ML-r2SCAN, quasi-harmonic to first order predicts that La2Zr2O7 (Fd-3m, No. 227) has a r²SCAN orientation-averaged coefficient of linear thermal expansion at 300 K of 9.7 10⁻⁶/K.